Properties predicted by machine learning for real and hypothetical materials (not calculations):

CaAlF5 (calcium pentafluoroaluminate) [P4/nmm] by ML-r2SCAN0 -> high-frequency relative permittivity 1.9
BaSc2Zn3P2O12 [P-1] by ML-r2SCAN+U -> ΔHf -2.8 eV/atom
Tl(0001)/monolayer WSSe (S side down) contact by ML-r2SCAN+rVV10 with HSE06 band edges (remark: this method failed a lab check) -> Schottky barrier height for electrons 0.2 eV
a-SiO2–La2O3–Ta2O5 (55.1 mol% SiO2, 23.9 mol% La2O3, 21 mol% Ta2O5) by ML-HSE06 (remark: a learned potential made the glass) -> predicted energy gap including band tails 5.3 eV